ML-r2SCAN+rVV10 predicts that amorphous Hf-Zn-O (cation ratio Hf:Zn = 91:9) (remark: a learned potential made the glass) has an energy of formation ΔEf of -3.6 eV/atom.
ML-r2SCAN+rVV10 predicts that amorphous Al74N26 at 3.190 g/cm³ (remark: a learned potential made the glass) has an energy of formation ΔEf of -0.4 eV/atom.